Note: every value here is a machine-learned estimate of the named method's result; none was calculated or measured. Some random noise has been added.

This section concerns one Cu atom adsorbed on the sheet next to Bi at a site normally held by Mo in monolayer MoTe2, whose pairing energy (isolated neutral defects minus neutral pair, positive if bound) in ML-HSE06 is about 1.6 eV.
The ML-HSE06 functional places the binding energy (neutral pair from neutral constituents, positive means attraction) for a palladium interstitial complexed with phosphorus on the silicon site in ZrSiO4 (I41/amd) at 1.11 eV.
Note that the ML-HSE06 complex binding energy (neutral defects, isolated defects minus complex) for interstitial Cl next to interstitial Sc in β-Ga2O3 (C2/m) is 3.29 eV.
Applied to a substitutional germanium impurity at the cerium site next to a substitutional silicon impurity at the oxygen site in ceria (CeO2) (Fm-3m), ML-HSE06 gives the pair binding energy for neutral pair from neutral constituents (> 0 is attractive) as 5.1 eV.
The ML-HSE06 E_bind (neutral pair from neutral constituents, energy cost of separating the pair) for the Coᵢ–Si_Zr pair in ordered Hf₀.₅Zr₀.₅O₂ (No. 7, alloy in an ordered configuration) is 2.6 eV.
For a system consisting of the Mo_Si–V_C pair in 3C-SiC, the ML-HSE06 binding energy of the complex (neutral defects, > 0 is attractive) is 2.79 eV.
Density functional theory with ML-HSE06 puts the binding energy (positive if they attract) (between neutral defects) for a defect pair of Br at the O position and the Na interstitial in wurtzite zinc monoxide (P63mc, #186) at -0.49 eV.
Q: What is the ML-HSE06 binding energy (positive if they attract) (between neutral defects) for the aluminum-barium pair (Al_Si–Ba_Si) in beta-Si3N4? A: -1.1 eV.
ML-HSE06 E_b for neutral pair from neutral constituents (positive = bound) for the (Te_S + O_i) complex in 2H-tungsten(IV) sulfide: 0.0 eV.
